These calculated values have been blurred a little, so none is exact

Task: estimate the approximate HSE06 result for N on O's site next to Y on Hf's site in HfO2 (space group Pca21).
Answer: transition level above valence band (+1/0) 2.09 eV